crystal, symmetry, system, functional, specific surface energy [J/m^2]
hexagonal As2AuK5, #194, (20-23)-oriented surface, ML-r2SCAN+rVV10, 0.36
orthorhombic Ca2Cu9Y, #47, (010)-oriented surface, ML-r²SCAN, 1.21
CoNiB2, Amm2, (015) surface, ML-r²SCAN, 2.11
Th4AuAs3, Cmcm, (001) surface, ML-r2SCAN+rVV10, 1.29